Output of a DFT surrogate for known or invented materials

According to ML-r²SCAN with HSE06 band edges, the Si vacancy in pabstite (BaSnSi3O9) (remark: further charges may be stable) has a transition level above valence band (0/-1) of 2.6 eV.

At the ML-r²SCAN with HSE06 band edges level, an Al atom occupying an Y lattice site in YVO4 (I41/a) (remark: further charges may be stable) shows a transition level above valence band (0/-1) of 4.0 eV.

According to ML-r²SCAN with HSE06 band edges, the S vacancy in wurtz-stannite Ag2CdSiS4 (remark: further charges may be stable) has a transition level above valence band (0/-1) of 1.9 eV.

At the ML-HSE06 level, the Pt vacancy in PtSe (P42/mmc) (remark: further charges may be stable) shows a transition level above valence band (0/-1) of 0.4 eV.

According to ML-r²SCAN+rVV10 with HSE06 band edges, a Co atom occupying an In lattice site in Ba3InSe4Cl (I4/mcm) (remark: further charges may be stable) has a transition level above valence band (0/-1) of 1.2 eV.

At the ML-DD-RSH-CAM level, Sb vacancy in Li3Sb (Fm-3m) (remark: further charges may be stable) shows a transition level above valence band (0/-1) of 1.3 eV.

According to ML-r²SCAN with HSE06 band edges, Sn on Ba's site in BaSnB12C2 (R3c) (remark: further charges may be stable) has a transition level above valence band (0/-1) of 2.1 eV.

According to ML-HSE06, a Mg atom occupying an Al lattice site in Ga3AlP4 (P-43m) (remark: further charges may be stable) has a transition level above valence band (0/-1) of 0.1 eV.

At the ML-r²SCAN with HSE06 band edges level, a Pd atom occupying a Ge lattice site in Be2Ge2As3P (C2) (remark: further charges may be stable) shows a transition level above valence band (0/-1) of 0.6 eV.

At the ML-r²SCAN with HSE06 band edges level, N on Sn's site in HfNiSn (F-43m) (remark: further charges may be stable) shows a transition level above valence band (0/-1) of 0.2 eV.

At the ML-r²SCAN with HSE06 band edges level, a C atom occupying a P lattice site in CoSi3P3 (Cm) (remark: further charges may be stable) shows a transition level above valence band (0/-1) of 0.1 eV.

According to ML-r²SCAN with HSE06 band edges, a Si atom occupying an Al lattice site in Al2Se3 (Cc) (remark: further charges may be stable) has a transition level above valence band (0/-1) of 2.0 eV.

At the ML-r²SCAN with HSE06 band edges level, a Be atom occupying a B lattice site in GaBO3 (Pnma) (remark: further charges may be stable) shows a transition level above valence band (0/-1) of 1.6 eV.

At the ML-r²SCAN+rVV10 with HSE06 band edges level, a Cr atom occupying a Cd lattice site in MgCd4Te5 (I-4m2) (remark: further charges may be stable) shows a transition level above valence band (0/-1) of 1.5 eV.

According to ML-HSE06, a B atom occupying an O lattice site in CuScO2 (P63/mmc) (remark: further charges may be stable) has a transition level above valence band (0/-1) of 1.7 eV.

At the ML-DD-RSH-CAM level, an In atom occupying a Sn lattice site in ZrSnS3 (Pnma) (remark: further charges may be stable) shows a transition level above valence band (0/-1) of 0.9 eV.

At the ML-r²SCAN+rVV10 with HSE06 band edges level, a N atom occupying a S lattice site in TeS5 (C2) (remark: further charges may be stable) shows a transition level above valence band (0/-1) of 0.9 eV.

At the ML-HSE06 level, a Cr atom occupying a Zn lattice site in MgZn2N2 (P-3m1) (remark: further charges may be stable) shows a transition level above valence band (0/-1) of 1.5 eV.

At the ML-PBE0 level, an Al atom occupying an Y lattice site in Y2O3 (Ia-3) (remark: further charges may be stable) shows a transition level above valence band (0/-1) of 5.8 eV.

According to ML-r²SCAN with HSE06 band edges, a Ge interstitial in Ba2GeO4 (P21/c) (remark: further charges may be stable) has a transition level above valence band (0/-1) of 4.2 eV.

According to ML-HSE06, a Br atom occupying an O lattice site in Ba2YSbO6 (Fm-3m) (remark: further charges may be stable) has a transition level above valence band (0/-1) of 4.5 eV.

At the ML-HSE06 level, a Mo atom occupying a Sn lattice site in AlSnTaO6 (P-421m) (remark: further charges may be stable) shows a transition level above valence band (0/-1) of 3.6 eV.

According to ML-HSE06, a Ga-on-Sc antisite in ScGa7P8 (F-43m) (remark: further charges may be stable) has a transition level above valence band (0/-1) of 2.2 eV.

At the ML-HSE06 level, N on Te's site in Cu2MgGeTe4 (I-42m) (remark: further charges may be stable) shows a transition level above valence band (0/-1) of 0.1 eV.

At the ML-HSE06 level, Li vacancy in LiAg2SbSeS3 (P21/c) (remark: further charges may be stable) shows a transition level above valence band (0/-1) of 0.2 eV.

According to ML-r²SCAN with HSE06 band edges, an Al atom occupying a Sn lattice site in Ba2Sn3O8 (C2/m) (remark: further charges may be stable) has a transition level above valence band (0/-1) of 1.7 eV.

At the ML-r²SCAN with HSE06 band edges level, an O atom occupying an As lattice site in BAs (F-43m) (remark: further charges may be stable) shows a transition level above valence band (0/-1) of 1.4 eV.

According to ML-r²SCAN+rVV10 with HSE06 band edges, a Ga atom occupying an Al lattice site in CdAlSbTe (R3m) (remark: further charges may be stable) has a transition level above valence band (0/-1) of 1.8 eV.

At the ML-HSE06 level, B on Sb's site in MgSb2 (I4122) (remark: further charges may be stable) shows a transition level above valence band (0/-1) of 0.5 eV.

According to ML-r²SCAN with HSE06 band edges, a Ca-on-Ga antisite in Ca5Ga6S14 (Cmc21) (remark: further charges may be stable) has a transition level above valence band (0/-1) of 0.9 eV.

At the ML-DD-RSH-CAM level, a Zr interstitial in Zr2WO7 (P21) (remark: further charges may be stable) shows a transition level above valence band (0/-1) of 4.9 eV.

At the ML-DD-RSH-CAM level, a Fe atom occupying a Nb lattice site in K3NbSe4 (Pnma) (remark: further charges may be stable) shows a transition level above valence band (0/-1) of 1.2 eV.